Machine-learning estimates, not calculations

- HfSiO4 (I41/amd), Br hopping via vacancies, zircon-type, on O's site, paired with a vacancy of O, charge +1: ML-predicted r2SCAN migration barrier 4.33 eV
- ZnO, Ti in interstitial configuration in charge state +3, wurtzite: ML-estimated r2SCAN migration barrier 1.21 eV
- SnO, S atom at an interstitial site in charge state +2, tetragonal: ML-predicted r2SCAN migration barrier 1.11 eV
- ZrO2 (P42/nmc), migration of interstitial Al, tetragonal, charge +1: ML-estimated r2SCAN diffusion barrier 1.8 eV
- C (Fd-3m), migration of interstitial gallium, diamond-cubic, charge +3: ML-estimated HSE06 migration enthalpy 2.33 eV
- wurtzite AlN, Hf_i with charge +4: ML-predicted r2SCAN migration barrier 1.86 eV
- HfO2, S atom at an interstitial site in charge state 0, polar orthorhombic: ML-estimated r2SCAN hopping barrier for long-range diffusion 0.92 eV
- CoSi2 (Fm-3m), vacancy-mediated H diffusion, fluorite-type, on Co's site, paired with a vacancy of Co: ML-r2SCAN energy barrier for diffusion (excluding formation) 2.45 eV